# Surrogate-model predictions for real and hypothetical materials

We ran ML-r2SCAN meta-GGA on Sc5Fe5Co2Ir8 in P-43m and found that its interband contribution to ε2 at 1 eV is 32.9.
When NaCaF3 in P6_3/mmc (calculated at 300 K) is calculated with ML-r2SCAN meta-GGA, the lattice thermal conductivity at a grain size of 100 nm is 2.73 W/(m K).